Learned estimates of DFT results (not calculations)

tetragonal Ga8Te3S3O6 (I4_1md) by ML-r²SCAN+rVV10 → Debye temperature θ_D from the average phonon frequency 525 K